Calculated results with some random noise added

beta-Ga2O3 [C2/m], one Mg atom in place of a host Ga atom adjacent to one Si atom in place of a host Ga atom; approximate HSE06; fixed-charge binding energy for Mg_Ga(-1) + Si_Ga(+1) → Mg_Ga–Si_Ga(0): 0.5 eV
wurtzite AlN, germanium replacing an aluminum atom beside a Be_Al substitution; approximate HSE06; binding energy (positive if they attract) (Be_Al(0) + Ge_Al(+1) → Be_Al–Ge_Al(+1)): 0.25 eV
monoclinic HfO2 [P21/c], V_Hf-H_i complex; approximate HSE06 (remark: the host may rearrange around v_Hf–H_i(0); the host may rearrange around v_Hf(0)); charge-neutral pair binding energy: 5.23 eV
cubic BN, nearest-neighbour configuration of a vacancy left by a missing B atom and a single C atom replacing N; approximate HSE06 (remark: C_N–v_B(+1) can rearrange into a lower defect; C_N–v_B can rearrange into a lower defect); energy released by the reaction C_N(+1) + v_B(0) → C_N–v_B(+1): 1.83 eV